Compound; Theory; Valence offset (film less substrate) [eV]
rhombohedral Sb2TeSe2(0001)/tetragonal SrCu2O2(100); ML-r2SCAN+rVV10 with HSE06 band edges; 0.20